Approximate values from a learned model for real and hypothetical materials.

| Crystal | Space group | Functional | Plasma frequency [eV] |
|---|---|---|---|
| MgScCoRh | P21/c | ML-r2SCAN meta-GGA | 2.9 |